Pt(001) on Ta-ended TaN(10−11) (tungsten carbide structure) by ML-r²SCAN+rVV10 (remark: this method failed a lab check) → effective work of adhesion min(W_sep, 2γ_metal) 5.1 J/m2
SrSbAs4 (space group Pnc2, orthorhombic) by ML-r²SCAN+U shifted to the HSE06 gap → direct optical absorption onset E_onset at 1 μm⁻¹ 0.74 eV
HCa2PuO6 (space group P21/c, monoclinic) by ML-r²SCAN shifted to the HSE06 gap → 589 nm birefringence 0.082
Ca2Pt3GaGe4 (space group P-4m2) by ML-r2SCAN meta-GGA → spectral reflectance R(λ) at 450 nm 44.5 %
cesium rhenium hydride Cs3ReH8 (space group I-42m, tetragonal) by ML-r²SCAN shifted to the HSE06 gap → n∞ 1.82
Ba2NiIrIn4 (space group Amm2) by ML-r2SCAN meta-GGA → atomization energy per atom 3.63 eV/atom
CaLa2Mg2Al6N10 (space group Fmmm, orthorhombic) by ML-r²SCAN+rVV10 → atomization energy per atom 5.53 eV/atom
Sr2SnAsF3 (space group P3m1, trigonal), neutral missing fluorine atom, F-rich by ML-r2SCAN meta-GGA → change in total magnetization 0.92 μ_B